Machine-learning estimates, not calculations

Im-3m K(111) on Pm-3m LaSn3(111); ML-estimated r²SCAN+rVV10; interfacial work of separation: 0.7 J m-2